Machine-learning estimates, not calculations

## P6/mmm VB₂(101̄2)/R3̄m CdCN₂(112̄0) junction
ML-estimated r²SCAN+rVV10 results
remark: this method failed a lab check: work of separation
ideal work of separation: 1.66 J m-2

## P6₃/mmc Ti(0001)/P6₃/mmc Al₅C₃N(0001) junction
ML-estimated r²SCAN+rVV10 results
remark: this method failed a lab check: work of separation
ideal work of separation: 2.11 J m-2

## Fm-3m Li2S(111) on I41/amd YPO4(100)
ML-estimated r²SCAN+rVV10 results
ideal work of separation: 0.55 J m-2

## Pd(111) on Hf-ended SrHfO3(010) (orthorhombic perovskite structure)
ML-estimated r²SCAN+rVV10 results
remark: this method failed a lab check: a work of adhesion's change between two substrates
ideal work of separation: 1.47 J m-2

## I4/mcm Fe2B(101) on P4mm BaTiO3(110)
ML-estimated r²SCAN+rVV10 results
remark: this method failed a lab check: work of separation
ideal work of separation: 1.25 J m-2

## Pnma Sb₂Se₃(100)/P4/nmm BiOI(001) junction
ML-estimated r²SCAN+rVV10 results
ideal work of separation: 0.2 J m-2

## Pbcn W₂C(101)/P3̄m1 PdTe₂(0001) junction
ML-estimated r²SCAN+rVV10 results
ideal work of separation: 2.62 J m-2

## Fm3̄m CoO(100)/Fm3̄m CaF₂(110) junction
ML-estimated r²SCAN+rVV10 results
ideal work of separation: 0.67 J m-2

## Pm3̄m LaPb₃(100)/P4̄2₁m AgYTe₂(001) junction
ML-estimated r²SCAN+rVV10 results
remark: this method failed a lab check: work of separation
ideal work of separation: 0.88 J m-2

## P6/mmm ZrB2(0001) on Cmcm AgCuS(010)
ML-estimated r²SCAN+rVV10 results
remark: this method failed a lab check: work of separation
ideal work of separation: 3.22 J m-2

## Pmmn CuTe(001) on R-3c InBO3(10-14)
ML-estimated r²SCAN+rVV10 results
remark: this method failed a lab check: work of separation
ideal work of separation: 0.38 J m-2

## P2/c ScTaO4(110) on F-43m ZnTe(110)
ML-estimated r²SCAN+rVV10 results
ideal work of separation: 0.41 J m-2

## Fm3̄m Au(100)/Im3̄m Fe(100) junction
ML-estimated r²SCAN+rVV10 results
ideal work of separation: 4 J m-2

## C2/m NbAs₂(201̄)/P4/mbm Nb₃B₂(111) junction
ML-estimated r²SCAN+rVV10 results
ideal work of separation: 3.86 J m-2

## I4₁/amd Mo₂N(001)/Pm3̄m LaPd₃(110) junction
ML-estimated r²SCAN+rVV10 results
ideal work of separation: 2.98 J m-2

## C2/m CoGe(001)/Fm3̄m Pd(100) junction
ML-estimated r²SCAN+rVV10 results
ideal work of separation: 3.81 J m-2

## P6₃/mmc BaAgP(101̄0)/P4̄m2 HgCdTe₂(001) [zincblende (100)] junction
ML-estimated r²SCAN+rVV10 results
ideal work of separation: 0.67 J m-2

## P6₃/mmc AuSn(101̄1)/Fm3̄m ScN(100) junction
ML-estimated r²SCAN+rVV10 results
remark: this method failed a lab check: work of separation
ideal work of separation: 1.15 J m-2

## I4/mmm VNi₃(112)/Fd3̄m C(111) junction
ML-estimated r²SCAN+rVV10 results
remark: this method failed a lab check: work of separation
ideal work of separation: 5.75 J m-2

## Pm3̄m Ti₃AlC(110)/Im3̄m Na(110) junction
ML-estimated r²SCAN+rVV10 results
ideal work of separation: 1.35 J m-2

## P6₃/mcm Ti₅Si₃(101̄1)/P6₃/mmc Ti(101̄0) junction
ML-estimated r²SCAN+rVV10 results
ideal work of separation: 4.04 J m-2

## P6₃/mmc RhTe(101̄0)/P6₃/m Ti₃Se₄(101̄0) junction
ML-estimated r²SCAN+rVV10 results
ideal work of separation: 1.19 J m-2

## P6₃/mmc MnTe(101̄2)/Pnma SnSe(100) junction
ML-estimated r²SCAN+rVV10 results
ideal work of separation: 0.45 J m-2

## Pnma Ir₃Si₄(100)/Cmcm ZrSi(010) junction
ML-estimated r²SCAN+rVV10 results
ideal work of separation: 2.77 J m-2

## F4̄3m AlSb(110)/F4̄3m BeS(110) junction
ML-estimated r²SCAN+rVV10 results
ideal work of separation: 0.2 J m-2

## I4/mmm TiAl₃(101)/I4̄2m Cu₂ZnSiTe₄(103) junction
ML-estimated r²SCAN+rVV10 results
remark: this method failed a lab check: work of separation
ideal work of separation: 1.95 J m-2

## Fm3̄m ZrB₁₂(110)/F4̄3m AlSb(110) junction
ML-estimated r²SCAN+rVV10 results
remark: this method failed a lab check: work of separation
ideal work of separation: 1.88 J m-2

## I4/mcm W2B(001) on R-3m LiPb(10-11)
ML-estimated r²SCAN+rVV10 results
ideal work of separation: 2.55 J m-2

## P6₃mc MoN(101̄0)/Pm3̄m NdCd(110) junction
ML-estimated r²SCAN+rVV10 results
ideal work of separation: 3 J m-2

## C2/m BaBiO₃(010)/Fm3̄m PbSe(110) junction
ML-estimated r²SCAN+rVV10 results
ideal work of separation: 0.78 J m-2

## Pnma Ni2Si(100) on Fd-3m LaRu2(110)
ML-estimated r²SCAN+rVV10 results
ideal work of separation: 4.16 J m-2

## Fm3̄m TaC(100)/Cmcm VB(111) junction
ML-estimated r²SCAN+rVV10 results
ideal work of separation: 3.1 J m-2